# Learned estimates of DFT results for known or invented materials

According to an ML model of a learned potential, Al0.96Y0.04O1.5 glass has a ρ_mass of 3.06 g/cm³. According to an ML model of the study of adsorption in HSE06 (starting from r²SCAN's structures), the (120) facet of Zr4Ni3Pt (#25) has an E_ads of OH (HSE06) of -2.03 eV. According to ML-r²SCAN+rVV10, orthorhombic CrB(010) grown on cubic Ag2MoO4(110) (remark: this method failed a lab check) has a W_sep of 2.66 J/m2. According to ML-r²SCAN+rVV10, the V2Te5 homobilayer (parent space group 15) (remark: this method failed a lab check) has a work of separation W_sep of 0.350 J/m2. According to ML-r²SCAN, Au4InO4 (#29) has a ΔEf of -0.49 eV per atom. At the ML-r²SCAN+rVV10 level, Re(0001) on Sr-terminated SrSnO3(010) (remark: this method failed a lab check) shows a W_sep of 0.99 J/m2. According to ML-r²SCAN with HSE06 band edges, I incorporated on the F sublattice in α-lithium aluminum hexafluoride (remark: further charges may be stable) has an E(+1/0) - E_VBM of 2.85 eV. According to ML-HSE06, the (010) surface of ZnBeSe2 (Pmn21) (from the bulk band edges) has a valence band maximum below the vacuum level of 6.15 eV. According to ML-r²SCAN+rVV10, OsOBrI (#44) has an effective mass of electrons of 0.37 mₑ. According to ML-r²SCAN, amorphous La44Hf39Sn17 oxide (remark: a learned potential made the glass) has a static relative permittivity of 20.6. At the ML-r²SCAN+rVV10 level, cubic MgAu(111) grown on hexagonal MnBi(10-10) (remark: this method failed a lab check) shows a W_sep of 1.39 J/m2. According to ML-r²SCAN+rVV10 with HSE06 band edges, an orthorhombic Ca2SnO4(010)/tetragonal CuBS2(101) stack has a valence band offset (Ca2SnO4 relative to CuBS2) of -2.18 eV.